Surrogate-model predictions for materials that may not exist (not simulated directly):

With ML-DFT (r2SCAN), we obtain for La6Os2Ru in Cmmm a plasma frequency of 2.61 eV.
Calculations on orthorhombic Li2NbO3 in Immm with ML-DFT (r2SCAN) yield a plasma frequency of 3.93 eV.
Calculations on orthorhombic TiFe5NiHgPt6 in Cmmm with ML-DFT (r2SCAN) yield a plasma frequency of 4.47 eV.
Calculations on tetragonal YCo2Au2B4 in P42mc with ML-DFT (r2SCAN) yield a plasma frequency of 2.99 eV.
With ML-DFT (r2SCAN), we obtain for tetragonal Hf21Al3Si16 in P-4m2 a plasma frequency of 2.34 eV.
With ML-DFT (r2SCAN), we obtain for NiRh5Cu4 in C2/c a plasma frequency of 4.12 eV.
With ML-DFT (r2SCAN), we obtain for trigonal Sc3NiV2 in P-3m1 a plasma frequency of 1.94 eV.
With ML-DFT (r2SCAN), we obtain for hexagonal Sr2PdSeAs2 in P-6m2 a plasma frequency of 3.33 eV.
Calculations on tetragonal Tb2Y2SnSb in P4/mmm with ML-DFT (r2SCAN) yield a plasma frequency of 3.00 eV.
With ML-DFT (r2SCAN), we obtain for orthorhombic Ti4Zn3Mo2W2 in Pmmm a plasma frequency of 3.35 eV.
Calculations on monoclinic CdFeAg6Pt2 in Cm with ML-r2SCAN+rVV10, from the Fermi surface yield a mean plasma frequency of 4.93 eV.
Calculations on BaZnAuBi2 in P21/m with ML-r2SCAN+rVV10 yield a plasma frequency of 3.90 eV.